Surrogate-model predictions

Q: What does ML-estimated r²SCAN+rVV10 give for LuIr2(100) [Fd-3m] covered by W(110) [Im-3m]?
A: The W_sep is 4.9 J/m2.

Task: estimate the ML-estimated r²SCAN+rVV10 result for Mg(0001) on Ru-ended RuSi(111) (caesium chloride structure) (remark: this method has passed no lab check, and failed one on pairs that react).
Answer: W_sep 2.7 J/m2

Task: estimate the ML-estimated r²SCAN+rVV10 result for TaN(10-11) [P-62m] covered by Co(110) [Fm-3m].
Answer: W_sep 3.3 J/m2

Q: What does ML-estimated r²SCAN+rVV10 give for NaCl(100) [Fm-3m] covered by ScGe(010) [Cmcm] (remark: this method failed a lab check: work of separation)?
A: The W_sep is 0.8 J/m2.

Task: estimate the ML-estimated r²SCAN+rVV10 result for Na(110) [Im-3m] covered by YH2(111) [Fm-3m].
Answer: W_sep 0.5 J/m2

Q: What does ML-estimated r²SCAN+rVV10 give for P63/mmc V2AlC(0001) on Fdd2 PtF4(100) (remark: this method failed a lab check: work of separation)?
A: The W_sep is 5.1 J/m2.

Q: What does ML-estimated r²SCAN+rVV10 give for I4/mcm Mo2B(001) on P21/m HfTe3(001)?
A: The W_sep is 2.5 J/m2.

Task: estimate the ML-estimated r²SCAN+rVV10 result for NdCd(110) [Pm-3m] covered by Hf5Si3(10-10) [P63/mcm].
Answer: W_sep 2.8 J/m2

Q: What does ML-estimated r²SCAN+rVV10 give for CuAu(101) [P4/mmm] covered by CoPt(001) [P4/mmm]?
A: The W_sep is 3.3 J/m2.

Task: estimate the ML-estimated r²SCAN+rVV10 result for Pr2O3(0001) [P-3m1] covered by Ba2CaWO6(101) [I4/m].
Answer: W_sep 1 J/m2

Q: What does ML-estimated r²SCAN+rVV10 give for Pm-3m LaCd(110) on P-4m2 Ga2AsP(100) [zincblende (110)] (remark: this method failed a lab check: work of separation)?
A: The W_sep is 2.1 J/m2.

Q: What does ML-estimated r²SCAN+rVV10 give for KNbO3(010) [Amm2] covered by KMgF3(100) [Pm-3m]?
A: The W_sep is 0.8 J/m2.

Task: estimate the ML-estimated r²SCAN+rVV10 result for Pd7Se4(010) [P21212] covered by Cu2GeTe3(121) [Imm2].
Answer: W_sep 1.6 J/m2

Q: What does ML-estimated r²SCAN+rVV10 give for P63/mmc VP(10-10) on Fm-3m Pb(100)?
A: The W_sep is 1.1 J/m2.

Q: What does ML-estimated r²SCAN+rVV10 give for V3B2(100) [P4/mbm] covered by Cr(110) [Im-3m]?
A: The W_sep is 5 J/m2.

Q: What does ML-estimated r²SCAN+rVV10 give for B(01-12) [R-3m] covered by NbN(100) [Fm-3m] (remark: this method failed a lab check: work of separation)?
A: The W_sep is 2.6 J/m2.